Read every value below as a machine-learned estimate of what the stated method would give, not as a calculation or measurement. Some random noise has been added.

Q: What is the surrogate HSE06 binding energy (neutral pair relative to its separate neutral parts, positive if bound) for one Hf atom in an interstitial position next to Pd occupying one Si site in SiGe, ordered as zinc blende (the real alloy is random)? A: 1.99 eV.
For a system consisting of Sb substituting for Ge at the interface between Zr3Si2 (U3Si2 type) and Ge(110) (remark: an idealized interface), the surrogate r2SCAN segregation energy per atom (most stable interface position minus a position inside the semiconductor) is -1.1 eV.
In surrogate HSE06, the pair binding energy (energy of the isolated neutral defects minus that of the neutral pair) associated with a complex of a single Co atom replacing Si and Cu substituting for Si at nearest-neighbour separation in Si (Fd-3m) is 0.6 eV.
The value we adopt for the surrogate r2SCAN interfacial dopant segregation energy of a single C interstitial at the plane of contact between TaB and Si(110) (remark: an idealized interface) is -2.2 eV.
Surrogate r2SCAN predicts the interfacial work of separation for Sn(100)/δ-MoN-type MoN(0001) with 12.3 Cl atoms per square nanometre between film and substrate (remark: not checked against measurements) to be 0.99 J/m2.
The surrogate HSE06 number for the binding energy (energy released when two neutral defects form a neutral pair) of a single Ti interstitial adjacent to Cl at an interstitial site in Ge (Fd-3m) is 0.03 eV.
The entry for a film of Re(0001) on TiO2(101) (rutile structure) with 0.40 ML of Mn at the interface (remark: this method failed a lab check: a work of adhesion's change between two substrates) records the surrogate r2SCAN+rVV10 relaxed film-substrate work of separation as 1.63 J/m².
Method: surrogate HSE06; property: defect-pair binding energy; structure: an extra vanadium atom between lattice sites and one Bi atom in place of a host Zn atom on neighbouring sites in wurtzite ZnO (remark: all defects neutral); value: about 0.3 eV.
